Properties predicted by machine learning for possibly hypothetical materials.

[ML-r2SCANh] LaNbO4 (P21/c): static dielectric constant κ = 45.1
[ML-DFT (r2SCAN)] Ta2Co2AlAs (I-42d): static dielectric constant κ = 29.6
[ML-hybrid DFT (HSE06)] Sc2TiO5 (Pnma): static dielectric constant κ = 25.8
[ML-DFT (r2SCAN)] Mg3AsN (P4/mbm): static dielectric constant κ = 29.2
[ML-DFT (r2SCAN)] Ge9C6N20 (R3m): static dielectric constant κ = 9.5
[ML-DFT (r2SCAN)] KAg3WO5 (C2/m): static dielectric constant κ = 10.0
[ML-DFT (r2SCAN)] C27H20Br2O3 (P1): static dielectric constant κ = 3.83
[ML-r2SCAN and r2SCAN+rVV10] SiF (P-3m1): static dielectric constant κ = 6.8
[ML-r2SCAN and r2SCAN+rVV10] K4Ru2SCl10 (I4/mmm): static dielectric constant κ = 7.9
[ML-r2SCAN and HSE06] Ra2NdTaO6 (Fm-3m): static dielectric constant κ = 43.4
[ML-DFT (r2SCAN)] Ta2Co2GaAs (I-42d): static dielectric constant κ = 29.0
[ML-r2SCANh] Pb3Ca3WO6(PO4)2 (Pnma): static dielectric constant κ = 17.8
[ML-DFT (r2SCAN)] Sr4Ba2Hf5TiO18 (Amm2): static dielectric constant κ = 46.6
[ML-r2SCAN+U+rVV10 and HSE06] CrMg2F6 (P-1): static dielectric constant κ = 5.34
[ML-DFT (r2SCAN)] SrNaV3O9 (P212121): static dielectric constant κ = 9.1
[ML-r2SCAN+U] Ni3NbO6 (Pna21): static dielectric constant κ = 19.9
[ML-r2SCAN+D4] Ag47S24I (P2/m): static dielectric constant κ = 14.5
[ML-r2SCAN+U and HSE06] Mg13Mn17O48 (P-1): static dielectric constant κ = 12.5
[ML-DFT (r2SCAN)] MnScCrO8 (Pmmn): static dielectric constant κ = 11.1
[ML-r2SCAN and r2SCAN+rVV10] C14H17FO4 (P-1): static dielectric constant κ = 3.67
[ML-r2SCAN and r2SCAN+rVV10] Na4Sn9Ir6Se11 (I-4): static dielectric constant κ = 23.0
[ML-DFT (r2SCAN)] Cd3(PO4)2·2H2O (C2/c): static dielectric constant κ = 8.0
[ML-DFT (r2SCAN)] Sr2NdNbO6 (R32): static dielectric constant κ = 27.2
[ML-DFT (r2SCAN)] Lu2Si2O7 (P41212): static dielectric constant κ = 9.5